Surrogate-model predictions

ML-predicted HSE06 gives one O atom in an interstitial position immediately neighbouring an interstitial Ni atom in monoclinic HfO2 (P21/c) (remark: shallow levels aren't counted) a position of the -1/-2 level above the VBM of 3.76 eV. ML-HSE06 gives La on Si's site next to P on C's site in 4H-SiC (P63mc) (remark: shallow levels aren't counted) a transition level below conduction band (+2/+1) of 2.89 eV. ML-estimated HSE06 gives the Te-on-N substitution with the Te_N substitutional defect as its nearest neighbour in wurtzite GaN (P63mc) a binding energy (positive if they attract) (Fermi level at mid-gap) of -0.31 eV. ML-HSE06 gives a single Mg atom replacing Zn paired with a single Cl interstitial at nearest-neighbour distance in wurtzite ZnO a binding energy (positive if they attract) (Mg_Zn(0) + Cl_i(+1) → Mg_Zn–Cl_i(+1)) of 0.13 eV. ML-estimated HSE06 predicts that S on the O sublattice as a nearest neighbour of the V_O defect in monoclinic ZrO2 (P21/c) (remark: shallow levels aren't counted) has a (+1/0) level measured from the valence band maximum of 4.34 eV. ML-HSE06 predicts that Si on Al's site next to interstitial Li in alpha-Al2O3 (R-3c) has a binding energy (Fermi level at mid-gap) of -0.36 eV. ML-HSE06 predicts that the I_O-Ta_Hf pair in HfZrO4 (Pc) (an ordered alloy) has a binding energy associated with I_O(+5) + Ta_Hf(+1) → I_O–Ta_Hf(+6) of -0.35 eV. estimated HSE06 predicts that a S_Si substitution paired with an iron atom at an interstitial site in diamond cubic Si (Fd-3m) has a binding energy (positive if they attract) (S_Si(0) + Fe_i(0) → S_Si–Fe_i(0)) of 0.96 eV. ML-predicted HSE06 predicts that the 1NN complex of Al on the Ga sublattice with substitutional P on the O site in beta-Ga2O3 (C2/m) (remark: shallow levels aren't counted) has a thermodynamic charge transition level (+1/-1) from the valence band of 2.65 eV. ML-predicted HSE06 predicts that vacancy-mediated fluorine diffusion in GaAs (F-43m) (zinc-blende, on As's site, paired with a vacancy of As, charge -1) has a migration barrier of 2.35 eV. ML-estimated r2SCAN predicts that interstitially diffusing Br with charge +1 in α-quartz SiO2 has a long-range migration barrier of 0.56 eV. ML-predicted HSE06 predicts that one C atom in place of a host N atom and one As atom in place of a host N atom on neighbouring sites in wurtzite AlN (remark: shallow levels aren't counted) has a transition level above valence band (0/-1) of 2.32 eV.